- Fm-3m Ag(100) on R-3m NaN3(01-12): ML-r²SCAN+rVV10 with HSE06 band edges (remark: this method failed a lab check) p-SBH 2.74 eV
- 1T'-MoTe2 (001) on a cubic Mg3NF3 (100) substrate, coincidence cell 2: ML-r²SCAN+rVV10 with HSE06 band edges (remark: this method failed a lab check) p-SBH 1.68 eV
- orthorhombic Pt3Ge2 (001) on a trigonal BaMg2P2 (0001) substrate: ML-r²SCAN+rVV10 with HSE06 band edges (remark: this method failed a lab check) p-SBH 1.07 eV
- Pm-3m TiRe(110) on I-42d CuAlS2(101): ML-r²SCAN+rVV10 with HSE06 band edges (remark: this method failed a lab check) p-SBH 1.69 eV
- orthorhombic TiSi (001) on a cubic BaSnO3 (100) substrate: ML-r²SCAN+rVV10 with HSE06 band edges (remark: this method failed a lab check) p-SBH 3.11 eV
- tetragonal Pt3Ge (101) on a trigonal MgBr2 (0001) substrate: ML-r²SCAN+rVV10 with HSE06 band edges (remark: this method failed a lab check) p-SBH 3.20 eV
- B2 ErMg (110) on a rhombohedral ZnGeO3 (0001) substrate: ML-r²SCAN+rVV10 with HSE06 band edges (remark: this method failed a lab check; 4f levels left out) p-SBH 4.44 eV
- orthorhombic Co2Si (001) on a cubic NaF (100) substrate: ML-r²SCAN+rVV10 with HSE06 band edges (remark: this method failed a lab check) p-SBH 5.42 eV